Crystal, Symmetry, Case, Method, Remark, Result
"junction between β-Al0.5In0.25Ga1.25O3 and β-Al0.75In0.25GaO3, (010) orientation, at the in-plane lattice constant of β-AlGaO3", -, -, an ML model of a dielectric-dependent hybrid with spin–orbit coupling, this method failed a lab check, hole barrier from the first layer into the second 0.1 eV
Sn-terminated CaSnO3(010) (orthorhombic perovskite structure)–Pd(001) interface, -, -, ML-r²SCAN+rVV10 with HSE06 band edges, -, electron barrier 1.9 eV
"amorphous Y–Si–O (18.6 at.% Y, 17.9 at.% Si and 63.6 at.% O)", -, -, an ML model of a learned potential, -, density 3.9 g/cm³
SrSnO3, Pnma, (101) surface, ML-r²SCAN+rVV10, -, surface energy 1.6 J/m²
Sr3Ca6CdO10, No. 13, temperature: 300, ML-r2SCAN meta-GGA, -, mean lattice thermal conductivity with one isotope of each element at 300 K by the Boltzmann equation in r2SCAN 5 W/(m K)
amorphous WPtAl (atomic ratio W:Pt:Al = 86:11:3), -, -, ML-r2SCAN meta-GGA, a learned potential made the glass, density 16.6 g/cm³
amorphous In44Al34Zn22 oxide, -, -, ML-r²SCAN+rVV10, a learned potential made the glass, Young's modulus 112 GPa
La3MoC3, Cmcm, -, ML-r2SCAN meta-GGA, -, shear modulus 43 GPa